Q: What does ML-DFT (r2SCAN) give for Sm2Zr2O7 (Fd-3m, No. 227)?
A: The ΔH_f is -3.79 eV atom⁻¹.

Q: What does ML-DFT (r2SCAN) give for Lu3Y (P63/mmc)?
A: The ΔH_f is 0.01 eV atom⁻¹.

Q: What does ML-DFT (r2SCAN) give for La2Zn3Si6 (Pmmm)?
A: The intrinsic resistivity at 300 K is 36.1 μΩ·cm.

Task: estimate the ML-DFT (r2SCAN) result for the (100) surface plane of Sc2AgAl2 (P4/mbm, No. 127).
Answer: work function Φ 3.48 eV

Q: What does ML-r²SCAN+rVV10 with HSE06 band edges give for a missing As atom in Ba3Si2As4 (C2/c, No. 15) (remark: further charges may be stable)?
A: The (0/+) CTL above the VBM is 1.31 eV.

Q: What does ML-HSE06 + spin-orbit coupling give for In0.25Ga0.75As/In0.1875Al0.8125P on GaAs(001) (remark: this method failed a lab check)?
A: The valence band offset of In0.25Ga0.75As with respect to In0.1875Al0.8125P is 0.95 eV.

Task: estimate the ML-r²SCAN+rVV10 result for Cu(111) deposited on Pd2Si(11−21) (remark: this method failed a lab check).
Answer: work of interfacial separation per unit area 3.06 J/m^2

Task: estimate the ML-r²SCAN+rVV10 result for Y8Si3Te4Se (R-3m, No. 166).
Answer: bulk modulus B 70 GPa

Task: estimate the ML-r²SCAN+rVV10 result for Ni(001) deposited on LaB6(111) (remark: this method failed a lab check).
Answer: work of interfacial separation per unit area 3.13 J/m^2

Q: What does ML-DFT (r2SCAN) give for Sr0.58Si0.39Ta0.03O0.841N0.396 glass (remark: a learned potential made the glass)?
A: The estimated bandgap with tail states is 2.59 eV.

Q: What does ML-r²SCAN with hybrid band edges give for a film of a-Y0.9La0.1O1.5 on monolayer WS2 (remark: a learned potential made the glass; this method failed a lab check)?
A: The conduction-band offset ΔE_c (Y0.9La0.1O1.5 relative to WS2) is 3.15 eV.

Task: estimate the ML-r²SCAN+U result for CaCr(AsO4)2 (C2/m, No. 12).
Answer: m_h 4.2 mₑ

Task: estimate the ML-DFT (r2SCAN) result for Ca2Pd3PtGa4 (P-4m2, No. 115).
Answer: shear modulus 20.5 GPa

Task: estimate the ML-DFT (r2SCAN) result for BaLaSn (I4/mmm, No. 139).
Answer: estimated energy gap 0.00 eV

Task: estimate the ML-r²SCAN+rVV10 with HSE06 band edges result for tetragonal PbTiO3(210) covered by LiZn(100) (remark: this method failed a lab check).
Answer: Φ_Bn 0.35 eV

Task: estimate the ML-DFT (r2SCAN) result for Bi2TeS2 (P3m1) (at 300 K).
Answer: k_L (no isotope scattering) 1.69 W/m-K

Task: estimate the ML-r²SCAN with HSE06 band edges result for interstitial O in Zr2VCo2IrGeBi2 (Imm2) (remark: further charges may be stable).
Answer: (0/+) CTL above the VBM 0.28 eV

Task: estimate the ML-DFT (r2SCAN) result for BaAgSbSe3 (P21/m, No. 11).
Answer: low-frequency dielectric constant 55.1

Q: What does ML-DFT (r2SCAN) give for the (10-10) surface plane of Zr6MnAlCr16 (P-6m2, No. 187)?
A: The work function Φ is 3.80 eV.

Q: What does ML-RPBE give for the (001) surface plane of TbCo2Ga4 (Pnma, No. 62)?
A: The DFT-RPBE adsorption energy E_ads of H is -0.40 eV.

Task: estimate the ML-DFT (r2SCAN) result for the (001) surface plane of Hf8Ta20Ti3Mn2N33 (P4/n, No. 85).
Answer: E_surf 1.73 J/m^2

Q: What does ML-r²SCAN+rVV10 give for Zn2In14HAu3 (I4/mmm, No. 139)?
A: The estimated energy gap is 0.00 eV.

Task: estimate the ML-r²SCAN+rVV10 result for 88.4HfO2–5.3Nb2O5–6.3MgO glass (mol%) (remark: a learned potential made the glass).
Answer: mass density (ρ) 8.76 g/cm³

Task: estimate the ML-r²SCAN+rVV10 result for Au(001) deposited on Ti-terminated Ti2AlC(0001) (remark: this method failed a lab check).
Answer: work of interfacial separation per unit area 4.57 J/m^2